Approximate values from a learned model for possibly hypothetical materials (not first-principles results):

| Compound | Space group | System | Method | Result |
|---|---|---|---|---|
| Sr<sub>2</sub>CrSn<sub>2</sub>PdO<sub>10</sub> | Pnma | 300 K | ML-r2SCAN | isotopically pure lattice thermal conductivity 4.0 W/(m K) |
| manganese magnesium oxide (MnMg<sub>9</sub>O<sub>10</sub>) | C2/m | - | ML-HSE06 | electronic permittivity 3.10 |